- glassy Ge–Se–S (26 at.% Ge, 28 at.% Se and 46 at.% S): ML-r2SCAN+rVV10 (remark: a learned potential made the glass) Young's modulus 12.6 GPa
- Ge0.0625Si0.9375/Ga0.375In0.625As, pseudomorphic on InP(001): ML-HSE06 + spin-orbit coupling (remark: this method failed a lab check) hole barrier from the first layer into the second 0.05 eV
- Mg impurity in Cu at T = 900 K: ML-r²SCAN free energy of segregation to grain boundaries -0.44 eV
- Sn0.3Zr0.7O2 on SiGe: ML-r2SCAN with hybrid band edges (remark: a learned potential made the glass; this method failed a lab check) electron barrier 0.86 eV
- NbAl2 (space group P6_3/mmc), (21-30) face: ML-r²SCAN work function 4.18 eV
- RbAg8Br (space group I4/mmm), (310) face: ML-r2SCAN+rVV10 work function 3.64 eV
- H20C28S4Br7N4F (space group P-1): ML-r2SCAN+rVV10 hole mass 7.9 m_e
- Al0.125Ga0.875As0.375Sb0.625/In0.875Ga0.125As0.4375P0.5625 on InP(001): ML-HSE06 + spin-orbit coupling (remark: this method failed a lab check) hole barrier from the first layer into the second 0.66 eV
- Ca2SCl2 (space group R-3m): ML-r2SCAN+rVV10 bulk modulus 24.4 GPa
- La4MgIr (space group F-43m), La_Mg + Mg_La antisite pair, charge: 0: ML-r²SCAN energy to exchange two nearby atoms 0.80 eV
- CrTiS4 (space group P2/m), (100) surface: ML-r2SCAN+rVV10 work function 6.32 eV
- BaZnF4(110) on ThAg2P2(10-11) [P-3m1]: ML-r2SCAN+rVV10 (remark: this method failed a lab check) work of separation 0.89 J/m²
- glassy silicon potassium zinc oxide (K/(Si+K+Zn) = 0.15, Zn/(Si+K+Zn) = 0.08): ML-r2SCAN with HSE06's shift (remark: a learned potential made the glass; this method failed a lab check) estimated Tauc gap 5.84 eV
- Cd0.5625Mg0.4375S0.5Se0.5/In0.4375Al0.125Ga0.4375As, pseudomorphic on In0.25Ga0.75As(001): ML-HSE06 + spin-orbit coupling (remark: this method failed a lab check) hole barrier from the first layer into the second -1.41 eV
- AuSn(10-11) contact on AlInP2(001) [zincblende (100)]: ML-r2SCAN+rVV10 with HSE06 band edges (remark: this method failed a lab check) electron barrier 1.23 eV
- single-layer MoSe2 in contact with Ag(110): ML-r2SCAN+rVV10 unrelaxed work of separation 0.77 J/m²